In place of calculations or measurements, all entries below give a machine-learned model's estimate of what the named method would yield. Some random noise has been added.

Based on estimated hybrid DFT (HSE06), the binding energy (positive if they attract) (between neutral defects) for the As-F pair (As_{Si}–F_{i}) in zincblende Si0.5Ge0.5 (F-43m, no. 216, ordered alloy) is estimated at 1.4 eV.
Entry for a monovacancy with one N and one As substituted in its first shell in diamond cubic Si (Fd-3m) (remark: all defects neutral): estimated hybrid DFT (HSE06) cumulative binding energy = 4.6 eV.
The table lists the estimated hybrid DFT (HSE06) interstitial binding energy (relative to the existing neutral cluster and a distant neutral interstitial, positive if bound) for the dopant-decorated vacancy Al4V in diamond-cubic germanium after capturing an interstitial W atom as 2.8 eV.
For S at an interstitial site trapped by a monovacancy with one Sn substituted in its first shell in elemental silicon-I, estimated hybrid DFT (HSE06) gives the interstitial trapping energy (energy before capture minus energy after, neutral charge states throughout) as 4.3 eV.
